A fitted model's guesses (not simulated directly)

compound; space group; case; method; remark; result
Hf (0001) in contact with Ni₂B (101); -; -; ML-r2SCAN+rVV10; this method failed a lab check; W_sep 4.99 J/m2
amorphous Fe42Ni37Y21; -; -; ML-DFT-r2SCAN; a learned potential made the glass; dens. 6.97 g/cc
Au (001) in contact with Ta₂C (011̄1); -; -; ML-r2SCAN+rVV10; this method failed a lab check; W_sep 3.22 J/m2
GaAl2Sb3; Cmc21; (100) surface; ML-r2SCAN+rVV10; -; surface formation energy 0.63 J/m2
K3V(PO4)2; P-3m1; (0001) surface; ML-DFT-r2SCAN; -; surface formation energy 0.41 J/m2
amorphous Al59Mg27Hf14 oxide; -; -; ML-DFT-r2SCAN; a learned potential made the glass; static dielectric constant 10.4
Mg₃CdS₄ (magnesium cadmium sulfide); P4̄3m, cubic; Cd-site Li (LiCd), in the growth that favours it most; ML-r2SCAN with HSE06 band edges; further charges may be stable; defect formation energy at mid-gap 0.42 eV
InMoO₃ (indium molybdenum oxide); P2₁/m, monoclinic; (100) surface plane, from the bulk band edges; ML-DFT-r2SCAN; -; ionization energy 4.95 eV
TlNiPu₂S₄ (thallium nickel plutonium sulfide); Cmcm, orthorhombic; -; ML-DFT-r2SCAN; -; compression modulus 53 GPa
Sr3CrO5Cl2; Cmcm; -; ML-DFT-r2SCAN; -; high-frequency dielectric constant 3.08
BeCdSi2P4; I-4; P on Si's site; ML-DFT-HSE06; further charges may be stable; trap level Et − Ev (0/+) 1.83 eV
film of PtO₂ (100) (Pnnm) on AlP (110) (F4̄3m); -; -; ML-r2SCAN+rVV10; this method failed a lab check; W_sep 3.23 J/m2
non-crystalline Te₀.₆₅Sb₀.₂₉As₀.₀₆; -; -; ML-r2SCAN+rVV10; a learned potential made the glass; modulus of elasticity 20.8 GPa
monolayer GaTe on NiSi2(110); -; -; ML-r2SCAN+rVV10; -; unrelaxed separation energy per unit area 0.34 J/m2
magnesium orthosilicate; P3̄m1, trigonal; O-site Os (OsO), in the growth that favours it most; ML-r2SCAN with HSE06 band edges; further charges may be stable; defect formation energy at mid-gap 5.33 eV
intermetallic Sc₁₁Co₄Al₉; Cmmm, orthorhombic; -; ML-DFT-r2SCAN; -; predicted E_gap 0.00 eV
Td-WTe₂ contact to 1L GaS; -; -; ML-r2SCAN+rVV10 with HSE06 band edges; this method failed a lab check; Schottky barrier Φn 1.09 eV
ScCu deposited on AlGaSb₂ (110); -; -; ML-DFT-r2SCAN; -; interface energy -0.42 J/m2
film of Sm (0001) (P6₃/mmc) on Ho (0001) (P6₃/mmc); -; -; ML-r2SCAN+rVV10; this method failed a lab check; W_sep 2.28 J/m2
intermetallic Sr₄Pd₂₄Pt₇Au₇(213̄0); P6̄, hexagonal; -; ML-RPBE; -; carbon adsorption energy calculated with the RPBE functional 2.10 eV
trimolybdenum phosphide(112); Cmcm, orthorhombic; -; ML-DFT-PBEsol; -; E_vac − EF 4.39 eV
intermetallic YMg₄Al₈; I4/mmm, tetragonal; -; ML-DFT-r2SCAN; -; compression modulus 69 GPa
Al₃Si₁₄Ni₂₂; P3̄m1, trigonal; -; ML-DFT-r2SCAN; -; ħω_p 3.53 eV
Os (101̄0) contact to 1L WSi₂N₄; -; -; ML-r2SCAN+rVV10; -; unrelaxed separation energy per unit area 0.55 J/m2